Surrogate-model predictions

We ran ML-predicted HSE06 on Ca on In's site next to W on In's site in InGaZnO4 (P2/m) (an ordered alloy) and found that its binding energy for all-neutral constituents is 2.99 eV.
When the nearest-neighbour configuration of La substituting for Si and Ag on the Si sublattice in Si2N2O (Cmc21) is calculated with estimated HSE06, the binding energy for E_F pinned at the conduction band's bottom is -1.23 eV.